Surrogate-model predictions

Q: What does estimated r2SCAN+rVV10 give for Fm-3m Au(110) on R-3m PtCoO2(01-12)?
A: The work of separation is 1.74 J/m².

Q: What does estimated r2SCAN+rVV10 give for Fm-3m GdSb(100) on P63/m PrBr3(11-20) (remark: this method failed a lab check: work of separation)?
A: The work of separation is 0.47 J/m².

Q: What does estimated r2SCAN+rVV10 give for C40 NbGe2(10-10) on a tetragonal AlGaAs2(100) [zincblende (110)] substrate (remark: this method failed a lab check: work of separation)?
A: The work of separation is 1.46 J/m².

Q: What does estimated r2SCAN+rVV10 give for orthorhombic Ag3Sn(001) on a rhombohedral KLuS2(10-11) substrate (remark: this method failed a lab check: work of separation)?
A: The work of separation is 0.46 J/m².